Machine-learning estimates, not calculations

{"formula": "CrB-type NiB(111) deposited on cubic NaBr(100)", "xc": "ML-predicted r2SCAN+rVV10", "remark": "this method failed a lab check: work of separation", "interface separation energy [J m-2]": 0.37}
{"formula": "cubic NbC(100) deposited on tetragonal HfH₂(112)", "xc": "ML-predicted r2SCAN+rVV10", "interface separation energy [J m-2]": 2.93}